Output of a DFT surrogate (not simulated directly)

(001)-oriented Cd2SiAg2Se2S3 surface (P2/c), from the bulk band edges by ML-DFT (r2SCAN) → electron affinity 4.33 eV